# Surrogate-model predictions

According to ML-r2SCAN+rVV10 shifted to the HSE06 gap, Sc3Al3H8C7O7 [P21] has an absorption threshold for vertical transitions at α = 1 μm⁻¹ of 3.8 eV.